H₂NO₃RbS (space group P2₁/c) was studied in ML-r²SCAN, where its constant-volume specific heat (Cv, 298 K) equals 0.62 J g⁻¹ K⁻¹.